Rough figures, taken from calculations and perturbed at random.

Turning to the complex formed by a magnesium substitutional and hydrogen in an interstitial position in diamond (carbon), the approximate r2SCAN transition level above valence band (+1/0) amounts to 1.0 eV.
Approximate r2SCAN puts the upper bound on the migration barrier (in all three dimensions) for Zr migration by the vacancy mechanism in HfO2 (P21/c, monoclinic, on Hf's site, paired with a vacancy of Hf, charge -4) at 3.74 eV.
For a (11$\bar{2}$3) grain boundary in ruthenium doped interstitially with sulfur at position 2, the segregation energy per defect at the approximate HSE06 (Ansatz, on a learned potential's structure, coarse mesh) level of theory is about -2.7 eV.
For Ru deposited on a-Al$_2$O$_3$ (remark: a learned potential made the glass), we find the approximate r2SCAN unrelaxed work of separation to be about 1.51 J/m².
With exchange and correlation described by approximate PBE0, the binding energy (positive if they attract) (W_In(+2) + F_i(-1) → W_In–F_i(+1)) for W on In's site next to interstitial F in InGaZnO4 (P2/m, an ordered alloy) (remark: F_i can rearrange into a lower defect) is about 1.4 eV.
For reference, the approximate r2SCAN segregation energy at the deepest site for zirconium in rhodium at 550 K is -0.57 eV.
Evaluating the segregation energy (from the interior of Si) for substitutional C on Ge or Si sites at the Ge/Si(001) interface (1.69×10¹⁴ per cm²) with approximate HSE06 gives 0.0 eV.
